CaRbAsS$_4$(101) surface [Pnma, #62], from the bulk band edges by ML-r2SCAN+rVV10 => ionisation energy 5.36 eV
BaSb2S4 [Cc], (111) surface, from the bulk band edges by ML-r2SCAN+rVV10 => ionisation energy 5.17 eV
TiUGe$_2$O$_9$(001) surface [Pmmn, #59], from the bulk band edges by ML-hybrid DFT (HSE06) => ionisation energy 9.53 eV
Ga$_3$Ca$_3$N$_5$(010) surface [P$\bar{1}$, #2], from the bulk band edges by ML-hybrid DFT (HSE06) => ionisation energy 4.18 eV